A fitted model's guesses for real and hypothetical materials:

[ML-r²SCAN] PaTiAl2Ag4Pd2Pt3 in R3m: net magnetization = 0.000 μ_B/atom
[ML-r²SCAN] Sc3Ge2 in P2_1/c: net magnetization = 0.028 μ_B/atom
[ML-r²SCAN+rVV10] Ti2Sn3Te2O14 in Pmmm: net magnetization = 0.000 μ_B/atom
[ML-r²SCAN+rVV10] AgGaSi2Sb4 in I-42m: net magnetization = 0.000 μ_B/atom
[ML-r²SCAN+rVV10] Ra4Nb2TeO12 in R3m: net magnetization = 0.000 μ_B/atom
[ML-r²SCAN] LiCoGe2O6 in C2/c: net magnetization = 0.000 μ_B/atom
[ML-r²SCAN+rVV10] C2H5LiS in P21/c: net magnetization = 0.000 μ_B/atom
[ML-r²SCAN] Fe2PdNb5 in Pbam: net magnetization = 0.001 μ_B/atom
[ML-r²SCAN] BaCaV3Rh3 in Immm: net magnetization = 0.001 μ_B/atom
[ML-r²SCAN+U] Li5Mg4CoO10 in P4mm: net magnetization = 0.004 μ_B/atom
[ML-r²SCAN] Sb12ErZn3 in Pmmm (remark: 4f moments left out): net magnetization = 0.000 μ_B/atom
[ML-r²SCAN+rVV10] Ge2Se3 in C2/m: net magnetization = 0.000 μ_B/atom
[ML-r²SCAN+rVV10] CsCdBi3 in I4mm: net magnetization = 0.000 μ_B/atom
[ML-r²SCAN] Bi3S2Cl9F8 in P2/m: net magnetization = 0.000 μ_B/atom
[ML-HSE06] TeS2 in I4_1md: net magnetization = 0.000 μ_B/atom
[ML-r²SCANh] ZnSn(HoO3)2 in R-3 (remark: 4f moments left out): net magnetization = 0.000 μ_B/atom
[ML-r²SCAN] Ba8Sn3 in P-1: net magnetization = 0.104 μ_B/atom
[ML-r²SCAN] CaIr2Si2 in I4/mmm: net magnetization = 0.000 μ_B/atom
[ML-r²SCAN+rVV10] Zr4Al2Te in C2/m: net magnetization = 0.001 μ_B/atom
[ML-r²SCAN] YSiO2N in Fmm2: net magnetization = 0.000 μ_B/atom
[ML-r²SCAN] V2TiN3 in I4/mmm: net magnetization = 0.000 μ_B/atom
[ML-r²SCAN+rVV10] Ga5SnAs3Te in Cmc2_1: net magnetization = 0.000 μ_B/atom
[ML-r²SCAN] NaGdAg2 in P4/mmm: net magnetization = 0.001 μ_B/atom
[ML-r²SCAN] V9C2N4 in P-3c1: net magnetization = 0.000 μ_B/atom
[ML-vdW-DF3-opt2] Sc12Mn2Sn3Te16 in R-3m: net magnetization = 0.001 μ_B/atom
[ML-r²SCAN] La3Sb5O12 in I-43m: net magnetization = 0.000 μ_B/atom
[ML-r²SCAN+U] Sr2ScAuO6 in C2/m: net magnetization = 0.000 μ_B/atom
[ML-r²SCAN+rVV10] PbSn3S4 in P4/mmm: net magnetization = 0.000 μ_B/atom
[ML-r²SCAN] YMg2Ga3Pd14Au3 in Cmcm: net magnetization = 0.000 μ_B/atom
[ML-r²SCAN+U] AgAlV2O7 in P-1: net magnetization = 0.000 μ_B/atom
[ML-r²SCAN] Ba3Pd8Zn in P6_3/mmc: net magnetization = 0.000 μ_B/atom
[ML-r²SCAN+rVV10] Pb5Se4S in C2/m: net magnetization = 0.000 μ_B/atom